Estimates, from a fitted model

# ML-estimated enthalpy of formation [eV/atom]; ML-estimated atomic volume [Å³]; ML-estimated melting point [K]; ML-estimated bulk modulus B [GPa]; ML-estimated total thermal conductivity [W/(m K)]
V3GaN (Pm-3m), -0.73, 12.07, 1742, 192, 8.9
Ca2O5, -2.03, 12.20, 1324, 91, 3.49
Ga0.7Sn0.3Pd (P213), -0.61, 15.83, 1186, 135, 24.6
Li3HfAl3Si4, -0.32, 16.79, 1267, 75, 6.6
ErGaO3, -3.14, 11.82, 2126, 186, 7.0
CaTe6O13, -1.37, 15.17, 982, 44.2, 1.43
Na6YGa2H15, -0.27, 12.30, 688, 23.5, 1.98
GaOs, -0.13, 13.88, 1951, 251, 40.4